Estimated by a model fitted to DFT

{"compound": "TiO2", "system": "interstitially diffusing Si, q = +2, anatase", "method": "ML-estimated r2SCAN", "kinetic barrier to long-range diffusion [eV]": 1.37}
{"compound": "rhombohedral LaAlO3", "system": "Mg-on-La substitution adjacent to Ti occupying one La site", "method": "estimated HSE06", "remark": "shallow levels aren't counted", "+1/0 level relative to the VBM [eV]": 0.37}
{"compound": "rutile GeO2", "space_group": "P42/mnm", "system": "Sn_Ge-H_i complex", "method": "surrogate HSE06", "binding energy for all-neutral constituents [eV]": 0.01}
{"compound": "GaP", "system": "+1 state of interstitially diffusing Br, zinc-blende", "method": "ML-predicted HSE06", "hopping barrier for long-range diffusion [eV]": 1.31}
{"compound": "InGaAs2", "system": "0 state of W_i, ordered zinc-blende", "method": "surrogate HSE06", "migration barrier [eV]": 0.9}
{"compound": "ZB GaAs", "system": "I in place of one As atom next to Ta at a Ga site", "method": "surrogate HSE06", "binding energy (positive if they attract) (Fermi level at the conduction band's bottom) [eV]": 0.65}
{"compound": "cubic InP", "space_group": "F-43m", "system": "Cu_i defect in the first coordination shell of a single F atom replacing P", "method": "estimated HSE06", "energy released by the reaction F_P(+2) + Cu_i(+1) → F_P–Cu_i(+3) [eV]": -0.45}
{"compound": "HfO2", "space_group": "Pca21", "system": "Fe on Hf's site next to La on Hf's site", "method": "ML-HSE06", "binding energy (positive if they attract) (Fe_Hf(0) + La_Hf(-1) → Fe_Hf–La_Hf(-1)) [eV]": 0.39}
{"compound": "rhombohedral YOF", "system": "Sr_Y–V_Y pair in the -4 charge state", "method": "ML-estimated r2SCAN", "migration enthalpy [eV]": 2.83}
{"compound": "hafnon, HfSiO4", "system": "diffusing N interstitials [+1]", "method": "estimated HSE06", "migration barrier [eV]": 2.02}
{"compound": "cubic BN", "system": "P_N-Ni_i complex", "method": "surrogate HSE06", "binding energy (positive if they attract) (P_N(0) + Ni_i(-1) → P_N–Ni_i(-1)) [eV]": 0.76}
{"compound": "wurtzite AlN", "system": "Li on the Al sublattice next to Br on the N sublattice", "method": "estimated HSE06", "remark": "shallow levels aren't counted", "transition level above valence band (+1/0) [eV]": 0.91}
{"compound": "cubic In2O3", "system": "interstitial F adjacent to the Br-on-O substitution", "method": "ML-predicted HSE06", "binding energy with the Fermi level at the host's own trapped hole's level [eV]": 0.78}
{"compound": "2H-WS2", "system": "complex of Ag on the W sublattice and Cu on the W sublattice at nearest-neighbour separation", "method": "surrogate HSE06", "pair binding energy for a Fermi level at mid-gap [eV]": 0.59}
{"compound": "zinc-blende SiGe", "system": "1NN complex of I at a site normally held by Ge with substitutional Bi on the Ge site, an ordered alloy", "method": "estimated HSE06", "binding energy with pair and constituents neutral [eV]": 0.46}
{"compound": "crystalline InGaZnO4, with Ga and Zn ordered in rows", "system": "P_Zn-V_Zn complex", "method": "ML-estimated HSE06", "binding energy (positive if they attract) (P_Zn(+3) + v_Zn(-2) → P_Zn–v_Zn(+1)) [eV]": 2.57}